Machine-learning estimates, not calculations

Calculations on the first-neighbour pair formed by In at a site normally held by Hf and an interstitial O atom in monoclinic HfO2 (P21/c) with ML-estimated HSE06 yield a neutral complex dissociation energy of 0.9 eV.

With ML-estimated r2SCAN, we obtain for interstitial Zr carrying total charge 0 in SiC (3C) a kinetic barrier to long-range diffusion of 1.74 eV.